Estimates for ideal, clean interfaces

ML-estimated r2SCAN+rVV10 gives titanium disilicide (001) (Cmcm) grown on YZn(110) (Pm-3m) a work of separation of 2.73 J/m².

ML-estimated r2SCAN+rVV10 gives tribarium silicate (001) (I4/mcm) grown on lanthanum nitride (100) (Fm-3m) a work of separation of 0.69 J/m².

ML-estimated r2SCAN+rVV10 gives Sb2Te(0001) (P-3m1) grown on AgYTe2(101) (P-42_1m) (remark: this method failed a lab check: work of separation) a work of separation of 0.35 J/m².

ML-estimated r2SCAN+rVV10 predicts that zirconium monosulfide (001) (P4/nmm) grown on calcium stannate (010) (Pnma) (remark: this method failed a lab check: work of separation) has a work of separation of 1.09 J/m².

ML-estimated r2SCAN+rVV10 gives niobium-germanium(100) (Pm-3n) grown on cadmium(0001) (P6_3/mmc) a work of separation of 2.15 J/m².

ML-estimated r2SCAN+rVV10 predicts that vanadium aluminum carbide (0001) (P6_3/mmc) grown on lithium iodide (100) (Fm-3m) (remark: this method failed a lab check: work of separation) has a work of separation of 0.96 J/m².

ML-estimated r2SCAN+rVV10 gives LaCuO3(01-12) (R-3c) grown on CaGeN2(001) (I-42d) (remark: this method failed a lab check: work of separation) a work of separation of 3.45 J/m².

ML-estimated r2SCAN+rVV10 gives Pd(111) on TaN(10−10) (tungsten carbide structure) (remark: this method has passed no lab check, and failed one on pairs that react) a work of separation of 2.41 J/m².

ML-estimated r2SCAN+rVV10 predicts that YPt2(110) (Fd-3m) grown on yttrium tantalate (001) (P2/c) (remark: this method failed a lab check: work of separation) has a work of separation of 1.49 J/m².

ML-estimated r2SCAN+rVV10 predicts that Cmcm Pd3S(110) on P63/mmc Cd(0001) has a work of separation of 2.24 J/m².

ML-estimated r2SCAN+rVV10 predicts that SrTl(110) (Pm-3m) grown on PtAl(110) (P2_13) has a work of separation of 2.29 J/m².

ML-estimated r2SCAN+rVV10 gives Fd-3m LaRu2(110) on Pm-3m ZrRu(110) a work of separation of 3.66 J/m².